Surrogate-model predictions

At the ML-predicted r2SCAN+rVV10 level, Pm-3m ScPd3(100) on I-42d CuInSe2(101) (remark: this method failed a lab check: work of separation) shows a work of interfacial separation of 2.08 J/m².
According to ML-predicted r2SCAN+rVV10, R-3m KDyS2(10-14) on P212121 BaGeO3(001) has a work of interfacial separation of 0.63 J/m².
According to ML-predicted r2SCAN+rVV10, Pnma PtSi(011) on R-3m CdCN2(01-12) (remark: this method failed a lab check: work of separation) has a work of interfacial separation of 1.11 J/m².
According to ML-predicted r2SCAN+rVV10, TiRe (111) on top of Zr<sub>2</sub>Ni (110) has a work of interfacial separation of 4.67 J/m².